Estimated by a model fitted to DFT

Calculations on orthorhombic Ni2Si(101) on orthorhombic ZrSi2(021) with surrogate r2SCAN+rVV10 yield an interfacial work of separation of 3.4 J/m2.
Calculations on cubic ZrRu(110) on rhombohedral TlSbTe2(11-20) with surrogate r2SCAN+rVV10 (remark: this method failed a lab check: work of separation) yield an interfacial work of separation of 2.08 J/m2.